1. Sc (0001) on top of ZnO (10−10) (wurtzite type): ML-r²SCAN+rVV10 (remark: this method failed a lab check) work of separation 3.16 J m⁻²
2. In (101) on top of SnO2 (101) (rutile type): ML-r²SCAN+rVV10 (remark: this method failed a lab check) work of separation 1.40 J m⁻²
3. Fe (110) on top of ReO3 (110) (rhenium trioxide type): ML-r²SCAN+rVV10 (remark: this method failed a lab check) work of separation 2.31 J m⁻²
4. Ta(110) on RuO2(100) (rutile structure): ML-r²SCAN+rVV10 (remark: this method failed a lab check) work of separation 5.53 J m⁻²
5. Cu3Au (111) on top of YF3 (001) (β-YF3 type): ML-r²SCAN+rVV10 (remark: this method failed a lab check) work of separation 0.59 J m⁻²
6. K (110) on top of BeO (10−10) (wurtzite type): ML-r²SCAN+rVV10 (remark: this method failed a lab check) work of separation 0.22 J m⁻²
7. Rh (001) on top of NbC (001) (rock salt type): ML-r²SCAN+rVV10 (remark: this method failed a lab check) work of separation 3.90 J m⁻²
8. RuAl (110) on top of C-ended W2C (110) (ζ-Fe2N type): ML-r²SCAN+rVV10 (remark: this method failed a lab check) work of separation 3.69 J m⁻²
9. K (110) on top of NbO (110) (niobium monoxide type): ML-r²SCAN+rVV10 (remark: this method failed a lab check) work of separation 1.04 J m⁻²
10. Ga(010) on ZnWO4(010) (wolframite structure): ML-r²SCAN+rVV10 (remark: this method failed a lab check) work of separation 0.65 J m⁻²
11. Pd (111) on top of N-ended Ta2N (11−21) (ε-Fe2N type): ML-r²SCAN+rVV10 (remark: this method failed a lab check) work of separation 3.05 J m⁻²
12. Tl (0001) on top of BaO-ended BaZrO3 (001) (cubic perovskite type): ML-r²SCAN+rVV10 (remark: this method failed a lab check) work of separation 0.51 J m⁻²
13. Pd(111) on HfGeO4(001) (scheelite structure): ML-r²SCAN+rVV10 (remark: this method failed a lab check) work of separation 1.07 J m⁻²
14. Ir (111) on top of ZrSi (210) (FeB type): ML-r²SCAN+rVV10 (remark: this method failed a lab check) work of separation 4.50 J m⁻²
15. Os(0001) on Pb-ended PbTiO3(100) (tetragonal perovskite structure): ML-r²SCAN+rVV10 (remark: this method failed a lab check) work of separation 1.04 J m⁻²
16. Cr (110) on top of BeO (10−10) (wurtzite type): ML-r²SCAN+rVV10 (remark: this method failed a lab check) work of separation 1.05 J m⁻²
17. Ni (001) on top of NiGe (111) (MnP type): ML-r²SCAN+rVV10 (remark: this method failed a lab check) work of separation 3.61 J m⁻²
18. TiN (001) on top of PtSi (210) (MnP type): ML-r²SCAN+rVV10 (remark: this method failed a lab check) work of separation 1.64 J m⁻²
19. Sn (100) on top of CeO2 (111) (fluorite type): ML-r²SCAN+rVV10 (remark: this method failed a lab check) work of separation 0.82 J m⁻²
20. Au(001) on Nb-ended Nb2AlC(0001) (211 MAX structure): ML-r²SCAN+rVV10 (remark: this method failed a lab check) work of separation 4.33 J m⁻²
21. Bi (0001) on top of MgGa2O4 (001) (spinel type): ML-r²SCAN+rVV10 (remark: this method failed a lab check) work of separation 0.37 J m⁻²
22. Cu(001) on SnO2(101) (rutile structure): ML-r²SCAN+rVV10 (remark: this method failed a lab check) work of separation 1.89 J m⁻²
23. Sr (111) on top of Ca-ended CaZrO3 (010) (orthorhombic perovskite type): ML-r²SCAN+rVV10 (remark: this method failed a lab check) work of separation 0.86 J m⁻²
24. Tl (0001) on top of B-ended ScB2 (0001) (aluminium diboride type): ML-r²SCAN+rVV10 (remark: this method failed a lab check) work of separation 2.05 J m⁻²
25. Ni(001) on Ta2O5(110) (B-type pentoxide structure): ML-r²SCAN+rVV10 (remark: this method failed a lab check) work of separation 1.54 J m⁻²
26. Na (110) on top of KCl (001) (rock salt type): ML-r²SCAN+rVV10 (remark: this method failed a lab check) work of separation 0.19 J m⁻²
27. Au (001) on top of Hf-ended SrHfO3 (101) (orthorhombic perovskite type): ML-r²SCAN+rVV10 (remark: this method failed a lab check) work of separation 1.16 J m⁻²
28. Al (111) on top of LiCl (110) (rock salt type): ML-r²SCAN+rVV10 (remark: this method failed a lab check) work of separation 0.32 J m⁻²
29. Ag (111) on top of ReB2 (10−10) (rhenium diboride type): ML-r²SCAN+rVV10 (remark: this method failed a lab check) work of separation 2.74 J m⁻²
30. Re (0001) on top of C (111) (diamond structure): ML-r²SCAN+rVV10 (remark: this method failed a lab check) work of separation 2.63 J m⁻²
31. Rh (001) on top of Mo-ended MoC (0001) (tungsten carbide type): ML-r²SCAN+rVV10 (remark: this method failed a lab check) work of separation 5.89 J m⁻²
32. Sn (100) on top of Si-ended Ti3SiC2 (0001) (312 MAX type): ML-r²SCAN+rVV10 (remark: this method failed a lab check) work of separation 1.50 J m⁻²